| compound | symmetry | functional | ab-plane effective electron mass [mₑ] |
|---|---|---|---|
| Ag₃SSe₃Ta | R3m, #160 | ML-r2SCAN+rVV10 | 0.96 |
| Cl₆RaZr | R3̄m, #166 | ML-r²SCAN | 2.42 |